Approximate values: calculated results with some random noise added.

The entry for ZrTe(101̄0) on Rh₂S₃(100) (remark: this method failed a lab check: work of separation) records the approximate r2SCAN+rVV10 W_sep as about 0.51 J m⁻².
For the W_sep for ZnGeN₂(100) on ScAlN₂(010) [wurtzite (10-10)], the approximate r2SCAN+rVV10 value is 4.0 J m⁻².
We consider the Co/Pb metal–metal heterointerface, for which the approximate r2SCAN work of separation W_sep is 2.01 J m⁻².
The approximate r2SCAN+rVV10 result for the W_sep of F-43m SiGe(110) on Fd-3m ZnAl2O4(110) is 1.6 J m⁻².
Next is Ba₂ZrO₄(001) on cubic C(100), where approximate r2SCAN+rVV10 puts the W_sep at 1.1 J m⁻².
According to approximate r2SCAN+rVV10, the W_sep for OsAs₂(101) on Cu₂CdSnTe₄(001) equals 1.44 J m⁻².
For LaRu₂(100) on NiSb(101̄0), the W_sep expected from approximate r2SCAN+rVV10 is about 2.0 J m⁻².
The predicted W_sep for P63/mcm Hf5Ge3(10-10) on I4mm Pb2ZrTiO6(100) [perovskite (110)] (remark: this method failed a lab check: work of separation), using approximate r2SCAN+rVV10, is 3.46 J m⁻².
For ZrSi₂(021) on MgAl₂O₄(110) (remark: this method failed a lab check: work of separation), the W_sep expected from approximate r2SCAN+rVV10 is about 0.8 J m⁻².
The entry for NdCd(110) on Sr₂PdO₃(001) (remark: this method failed a lab check: work of separation) records the approximate r2SCAN+rVV10 W_sep as about 1.32 J m⁻².
Estimated W_sep for HfS₂(0001) on SrAl₄O₇(100) (approximate r2SCAN+rVV10): about 0.6 J m⁻².
The short answer is that the approximate r2SCAN+rVV10 W_sep for ScAlN₂(010) [wurtzite (10-10)] on PbTe(100) is 1.40 J m⁻².
Estimated W_sep for SiC(110) [F4̄3m] on Cu₂O(110) (approximate r2SCAN+rVV10): about 2.91 J m⁻².
What does approximate r2SCAN+rVV10 give for the W_sep of BaCu₂Se₂(001) on InAs(110)? about 0.42 J m⁻².
Entry for W₅Si₃(110) on In(110): approximate r2SCAN+rVV10 W_sep = 2.5 J m⁻².
The short answer is that the approximate r2SCAN+rVV10 W_sep for the interface between Ag(111) and PtSi(210) is 1.86 J m⁻².
This section concerns ZnSe₂(100) on FeF₂(001), whose W_sep in approximate r2SCAN+rVV10 is about 0.90 J m⁻².
